These calculated values have been blurred a little, so none is exact

| Formula | Symmetry | System | Method | Remark | Result |
|---|---|---|---|---|---|
| alpha-Al2O3 | - | Ca-for-Al substitution paired with a C-for-O substitution (Ca(Al)–C(O)) | approximate HSE | C_O–Ca_Al(+5) may not be converged; the host may rearrange around C_O–Ca_Al(+3) | transition level above valence band (+5/+3) 1.94 eV |
| ordered Hf0.5Zr0.5O2 | Pc | H in an interstitial position paired with a missing Zr atom (H(i)–v(Zr)), an ordered alloy | approximate HSE | the host may rearrange around v_Zr–H_i(+2); a lower state of v_Zr–H_i(+2) may be missing; the host may rearrange around v_Zr–H_i(+1) | transition level above valence band (+2/+1) 0.63 eV |
| monoclinic HfO2 | P21/c | Nb on Hf's site next to Sr on Hf's site | approximate HSE | the host may rearrange around Nb_Hf–Sr_Hf(+1) | transition level above valence band (+1/-1) 1.69 eV |